Estimated by a model fitted to DFT

β-WP2 (021)/cubic MgPd (111) stack; surrogate r2SCAN+rVV10; work of separation: 2.35 J/m²
defect chalcopyrite ZnAl2Se4 (100)/tetragonal CaHCl (001) stack; surrogate r2SCAN+rVV10; work of separation: 0.21 J/m²
orthorhombic PdSi (101)/L12 Ni3Si (111) stack; surrogate r2SCAN+rVV10; work of separation: 3.23 J/m²
orthorhombic P (010)/orthorhombic Ca3GeO (121) stack; surrogate r2SCAN+rVV10; work of separation: 1.07 J/m²
rutile IrO2 (101)/tetragonal CuAu (001) stack; surrogate r2SCAN+rVV10; work of separation: 2.69 J/m²
orthorhombic CaAg (010)/rhombohedral AlF3 (10-14) stack; surrogate r2SCAN+rVV10 (remark: this method failed a lab check: work of separation); work of separation: 0.91 J/m²
R-3 Mo3Te4(10-11) on I4/mcm Nb5Si3(100); surrogate r2SCAN+rVV10; work of separation: 1.91 J/m²
B2 YAg (111)/tetragonal AcOBr (001) stack; surrogate r2SCAN+rVV10 (remark: this method failed a lab check: work of separation); work of separation: 0.41 J/m²